Estimates, from a fitted model

For each compound: ML-estimated elastic constant c13 [GPa]; ML-estimated formation energy [eV/atom]
RuIrF6 44 -1.62
RbYF4 30 -3.99
Nb0.3Ta0.7AlO4 (space group I41/amd) 150 -3.23
Mg2TlF5 36 -3.28
N5SiCo2 (space group I4/mcm, No. 140) 120 -0.05
Sr2MnCoPO3 61 -2.18
YFe3B4O12 110 -2.47
SnSe3 10 -0.36